Rough figures, taken from calculations and perturbed at random.

Checked the approximate PBE0 binding energy (positive if they attract) (Cl_O(+1) + O_i(+2) → Cl_O–O_i(+3)) for Cl on the O site next to an O interstitial in m-ZrO2 (remark: Cl_O–O_i(+3) has rearranged away from the named sites) and got about -0.02 eV.
This section concerns hexagonal TaB2(0001) grown on orthorhombic Ru5Si3(010), whose work of separation in approximate r²SCAN+rVV10 is about 4.99 J/m².
The approximate hybrid DFT (HSE06) data give the metastable transition level below conduction band (+1/0) for Si on the Zr site next to H at an interstitial site in monoclinic ZrO2 (P21/c) as 0.8 eV.
For F on O's site next to Si on Sc's site in cubic Sc2O3 (Ia-3), we find the approximate hybrid DFT (HSE06) binding energy (positive if they attract) (between neutral defects) to be 1.40 eV.
What does approximate hybrid DFT (HSE06) give for the segregation energy (from the interior of InP) of Se_As or Se_P at the In0.5Al0.5As/InP(001) interface (areal density 1.43 × 10¹⁴ cm⁻²)? about 0.00 eV.
